{"formula": "TlGaSe2", "sg": "C2/m, #12", "case": "selenium interstitial, in the growth that favours it most", "xc": "ML-r2SCAN with HSE06 band edges", "remark": "further charges may be stable", "formation energy with Fermi level in mid gap [eV]": 1.0}